Estimated by a model fitted to DFT

ML-estimated HSE06 gives the Y_In-Y_Zn pair in InGaZnO4 [P2/m] (an ordered alloy) a complex binding energy for total charge +1 of 0.08 eV.
surrogate HSE06 gives the La_Al-Sc_Al complex in wurtzite AlN a complex binding energy with E_F at mid-gap of 0 eV.
surrogate HSE06 gives Sr in place of one Al atom paired with Ta in place of one Al atom in α-Al2O3 a neutral complex dissociation energy of 5.49 eV.
estimated HSE06 predicts that interstitial Cr next to interstitial Cu in diamond cubic Si has a complex binding energy, Cr_i(0) + Cu_i(0) → Cr_i–Cu_i(0) of 0.66 eV.
surrogate HSE06 predicts that the nearest-neighbour pair of Te at a site normally held by N and Ge occupying one Si site in β-Si3N4 has an equilibrium binding energy at the conduction band's bottom of 0.47 eV.
ML-estimated HSE06 gives Ag in place of one Ga atom next to a Fe_Ga substitution in wurtzite GaN an energy lowering upon pairing, Ag_Ga(-1) + Fe_Ga(0) → Ag_Ga–Fe_Ga(-1) of 0.32 eV.
ML-HSE06 gives P occupying one O site next to a single N atom replacing O in ferroelectric orthorhombic HfO2 a pair binding energy for a Fermi level at mid-gap of 0.43 eV.
ML-estimated HSE06 gives Ga on C's site next to interstitial Cu in 4H-SiC [P63mc] a reaction energy gain for Ga_C(+1) + Cu_i(+1) → Ga_C–Cu_i(+2) of 0.23 eV.